{"formula": "Ag(111)/RuO2(100) (rutile structure)", "xc": "ML-r2SCAN+rVV10", "remark": "this method failed a lab check", "W_sep [J/m²]": 1.2}
{"formula": "glassy tantalum scandium oxide (Sc/(Ta+Sc) = 0.17)", "xc": "ML-HSE06", "remark": "a learned potential made the glass", "estimated bandgap with tail states [eV]": 4.6}
{"formula": "(0001)-oriented CoPt3 surface", "sg": "#166", "xc": "ML-r²SCAN", "work function Φ [eV]": 5.4}
{"formula": "Sr0.5Pb0.5TiO3/NaSbO3 heterojunction, coherently strained to (001)-oriented BiScO3", "xc": "an ML model of a dielectric-dependent hybrid+SOC", "remark": "this method failed a lab check", "valence band lineup (Sr0.5Pb0.5TiO3 measured from NaSbO3) [eV]": 1.6}